Task: estimate the ML-r²SCAN+rVV10 result for GdAsS3 in Pnma.
Answer: hole mass 0.96 m0

Task: estimate the ML-r²SCAN+rVV10 result for FrSc₅Te₈ in #12.
Answer: hole mass 0.38 m0

Q: What does ML-r²SCAN give for La₂NiO₆Pd in #9?
A: The hole mass is 2.28 m0.

Q: What does ML-r²SCAN+rVV10 give for Al₂Br₆DyP in #13?
A: The hole mass is 3.21 m0.

Task: estimate the ML-r²SCAN+U result for FeLaNd₂O₁₆Ta₂V₂ in #119.
Answer: hole mass 5.2 m0

Task: estimate the ML-r²SCAN result for Cl₉Cs₂Zr₃ in #17.
Answer: hole mass 6.7 m0

Q: What does ML-r²SCAN+rVV10 give for AlSe₁₁SiTa₂Tl₆ in #217?
A: The hole mass is 1.95 m0.

Q: What does ML-r²SCAN+rVV10 give for F₅₅Nb₂Sr₁₅Ta₃ in #9?
A: The hole mass is 29.4 m0.